Machine-learning estimates, not calculations

We ran estimated r2SCAN+rVV10 on the YP(100)/Li$_{2}$O(111) interface (remark: this method failed a lab check: work of separation) and found that its work of separation per unit area is 0.48 J/m². When P63/mmc Ti2InN(0001) on Fm-3m SrF2(111) is calculated with estimated r2SCAN+rVV10 (remark: this method failed a lab check: work of separation), the work of separation per unit area is 0.7 J/m². When the Al(110)/Cu$_{2}$CdSnTe$_{4}$(001) interface is calculated with estimated r2SCAN+rVV10 (remark: this method failed a lab check: work of separation), the work of separation per unit area is 0.86 J/m². We ran estimated r2SCAN+rVV10 on the LaPd$_{3}$(111)/Co$_{2}$AlSi$_{2}$(0001) interface and found that its work of separation per unit area is 2.95 J/m². When Fd-3m Pd13Te3(100) on Fm-3m MgO(100) is calculated with estimated r2SCAN+rVV10 (remark: this method failed a lab check: work of separation), the work of separation per unit area is 0.96 J/m². When the CaGeN$_{2}$(001)/CaO(100) interface is calculated with estimated r2SCAN+rVV10, the work of separation per unit area is 0.81 J/m². When R32 Ni3Se2(10-11) on P63/mmc AuSn(10-10) is calculated with estimated r2SCAN+rVV10, the work of separation per unit area is 1.02 J/m². When the ThO$_{2}$(110)/SrAl$_{4}$O$_{7}$(110) interface is calculated with estimated r2SCAN+rVV10, the work of separation per unit area is 2.17 J/m². When Fm-3m Ca(111) on Pm-3m NiAl(110) is calculated with estimated r2SCAN+rVV10, the work of separation per unit area is 1.96 J/m². We ran estimated r2SCAN+rVV10 on the V$_{3}$Sn(100)/Si$_{2}$CN$_{4}$(100) interface (remark: this method failed a lab check: work of separation) and found that its work of separation per unit area is 1.82 J/m². We ran estimated r2SCAN+rVV10 on the Al(111)/BeS(110) interface (remark: this method failed a lab check: work of separation) and found that its work of separation per unit area is 0.35 J/m². When the TaAs(001)/MoSe$_{2}$(0001) interface is calculated with estimated r2SCAN+rVV10 (remark: this method failed a lab check: work of separation), the work of separation per unit area is 1.71 J/m². We ran estimated r2SCAN+rVV10 on the In(001)/YbHg(110) interface and found that its work of separation per unit area is 1.64 J/m². We ran estimated r2SCAN+rVV10 on the MoB(001)/A15 W(100) interface and found that its work of separation per unit area is 6.16 J/m². We ran estimated r2SCAN+rVV10 on the Zr$_{2}$InN(10$\bar{1}$0)/hexagonal GaN(10$\bar{1}$0) interface (remark: this method failed a lab check: work of separation) and found that its work of separation per unit area is 1.92 J/m². We ran estimated r2SCAN+rVV10 on Pm-3m LiTl(100) on I4/mmm MoSi2(001) and found that its work of separation per unit area is 1.76 J/m².